Learned estimates of DFT results:

ML-r2SCAN with HSE06 band edges run on Si(110)–ZrRuSi interface, with Cl segregation (remark: this method failed a lab check) finished: n-type SBH = 0.32 eV
ML-GW (G0W0 from r2SCAN) run on Bi3In5O12 in No. 230 finished: estimated band gap = 3.94 eV
ML-r2SCAN+rVV10 run on GaPbSb in P63/mmc, (11-22) surface finished: work function φ = 4.17 eV
ML-r2SCAN run on La4Co5Ni3Ge12 in P-3m1 finished: formation enthalpy = -0.50 eV/atom